Learned estimates of DFT results for real and hypothetical materials (not first-principles results):

Calculations on R-3m NaHF2(11-20) on R3m InGaZnO4(11-20) with ML-r²SCAN+rVV10 with HSE06 band edges yield a conduction offset (film less substrate) of 3.02 eV.

With ML-r²SCAN, we obtain for a neutral V vacancy in VRhAs (space group Pnma) (V-rich) a unrelaxed formation energy of 1.39 eV.

Calculations on tetragonal Ni4Rh5 (space group I4/mmm, No. 139) with ML-r²SCAN yield an elastic constant (C66) of 77.4 GPa.

With ML-r²SCAN, we obtain for triclinic TcFe5Li4O10 (space group P1, No. 1) a hole polaron mass of 6.6 m_e.